Neural-network predictions for materials that may not exist (not calculations).

At the ML-DFT (r2SCAN) level, tetragonal SrPtZnGe$_{2}$ in I$\bar{4}$m2, tetragonal shows an intraband plasma frequency of 5.1 eV.

At the ML-r²SCAN+rVV10 with HSE06 band edges level, As-site O (OAs) in rhombohedral HgIn$_{4}$As$_{4}$Se in R3m, rhombohedral (remark: further charges may be stable) shows an ε(1+/0) − E$_{v}$ of 0.3 eV.